Estimated by a model fitted to DFT

Calculations on the C–Li complex (C_{Si}–Li_{i}) in beta-N4Si3 with ML-predicted hybrid DFT (HSE06) (remark: shallow levels aren't counted) yield a (−3/−1) CTL above the VBM of 4.8 eV.
Calculations on the Ca–Ge complex (CaGa–GeGa) in GaN with ML-hybrid DFT (HSE06) (remark: shallow levels aren't counted) yield a (0/+1) CTL above the VBM of 0.18 eV.
With estimated hybrid DFT (HSE06), we obtain for Be on Si's site next to Ni on C's site in 4H-SiC (P63mc) (remark: shallow levels aren't counted) a (+2/+3) CTL above the VBM of 0.02 eV.
With ML-estimated hybrid DFT (HSE06), we obtain for the Na–Ni complex (Na_{Hf}–Ni_{i}) in ferroelectric orthorhombic HfO2 (remark: shallow levels aren't counted) a (−1/0) CTL above the VBM of 1.86 eV.
Calculations on the Y–Ga complex (Y_{Ga}–Ga_{i}) in β-Ga2O3 (#12) with estimated hybrid DFT (HSE06) (remark: shallow levels aren't counted) yield a (+1/+3) CTL above the VBM of 3.61 eV.
With estimated hybrid DFT (HSE06), we obtain for the Na–F complex (Na_{Zr}–F_{i}) in HfO4Zr (#7) (chemically ordered alloy) (remark: shallow levels aren't counted) a (−4/−2) CTL above the VBM of 2.16 eV.
With ML-hybrid DFT (HSE06), we obtain for the Sb–H complex (Sb_{Al}–H_{i}) in sapphire (Al2O3) (remark: shallow levels aren't counted) a (+1/+3) CTL above the VBM of 3.64 eV.
Calculations on the In–Ni complex (InO–NiIn) in c-In2O3 with ML-hybrid DFT (HSE06) (remark: shallow levels aren't counted) yield a (0/+2) CTL above the VBM of 2.3 eV.
Calculations on the Fe–P complex (FeZr–PO) in monoclinic O2Zr with surrogate hybrid DFT (HSE06) (remark: shallow levels aren't counted) yield a (+2/+3) CTL above the VBM of 2.59 eV.
With surrogate hybrid DFT (HSE06), we obtain for the Re–vacancy complex (ReC–VC) in cubic diamond (C) (remark: shallow levels aren't counted) a (0/+1) CTL above the VBM of 2.11 eV.
Calculations on the H–N complex (H_{i}–N_{i}) in alpha-quartz O2Si (#154) with ML-estimated hybrid DFT (HSE06) (remark: shallow levels aren't counted) yield a (+1/+2) CTL above the VBM of 0.59 eV.
Calculations on the Ca–Sn complex (CaAl–SnLa) in rhombohedral perovskite AlLaO3 with surrogate hybrid DFT (HSE06) (remark: shallow levels aren't counted) yield a (0/+1) CTL above the VBM of 0.6 eV.